Surrogate-model predictions (not simulated directly)

Q: What does ML-r2SCAN give for La2Pd3Zn (space group R-3m)?
A: The net magnetization is 0.000 μ_B/atom.